1. AgPt/Al2O3, with 7 interfacial O atoms per nm²: ML-r2SCAN meta-GGA (remark: a learned potential made the glass; this method failed a lab check) EWF 6.3 eV
2. single-layer WSSe (S side down) on a Ti2CCl2 electrode: ML-r²SCAN+rVV10 with HSE06 band edges (remark: this method failed a lab check) Schottky barrier height for electrons 0.7 eV
3. Li10Mg4O9 (P42/nmc): ML-r2SCAN meta-GGA ε∞ (r2SCAN) 2.8
4. Sc2Pt/ZnO (10-10): ML-r2SCAN meta-GGA interface energy E_int -4.7 J/m²
5. Zr3C2O2 (R-3m): ML-r2SCAN meta-GGA modulus of rigidity 102 GPa
6. ErZn12/GaN (000-1): ML-r²SCAN with HSE06 band edges (remark: this method failed a lab check; 4f levels left out) Schottky barrier height for electrons 1.3 eV
7. Pnma LaInO3(100) on Pnma SrZrO3(010): ML-r²SCAN+rVV10 with HSE06 band edges valence band offset (LaInO3 relative to SrZrO3) 0.3 eV
8. Au/GaP (001): ML-r2SCAN meta-GGA interface energy E_int 0.7 J/m²
9. Mo3Ni (P4/mmm), (100) surface: ML-r2SCAN meta-GGA E_surf 3.0 J/m²
10. cubic YH2 (111) on a trigonal Hf2N2S (0001) substrate: ML-r²SCAN+rVV10 (remark: this method failed a lab check) work of separation W_sep 1.8 J/m²
11. PbLa6O4(PO4)4 (Amm2), (100) surface: ML-r2SCAN meta-GGA E_surf 0.8 J/m²
12. Zn (0001)/antifluorite-structured Li2O (111): ML-r²SCAN+rVV10 with HSE06 band edges Schottky barrier height for electrons 4.5 eV